| formula | space group | theory | remark | result |
|---|---|---|---|---|
| AlGa3Ag4O8 | P1 | ML-HSE | - | estimated band-gap energy 1.87 eV |
| KCeBe2H8 | R-3m | ML-r²SCAN | - | effective mass of electrons 27.5 m_e |
| GaAs/Al0.6875Ga0.3125As0.625Sb0.375 on GaAs(001) | - | ML-HSE06+SOC | this method failed a lab check | valence-band edge of the first layer above that of the second layer -0.26 eV |
| RbCl (100) covered by VN (100) | - | ML-r2SCAN+rVV10 with HSE06 band edges | this method failed a lab check | Schottky barrier height for electrons 2.17 eV |